Output of a DFT surrogate for possibly hypothetical materials (not first-principles results):

compound & space group & method & remark & result \\
\hline
amorphous tin-germanium-selenium (13 at.% Sn, 51 at.% Ge and 36 at.% Se) & - & ML-r2SCAN+rVV10 & a learned potential made the glass & Young's modulus (Y) 43.7 GPa \\
Al3 Ca1 Fe2 Pd1 Zn4 & C2/m & ML-r²SCAN & - & predicted VBM–CBM gap 0.00 eV \\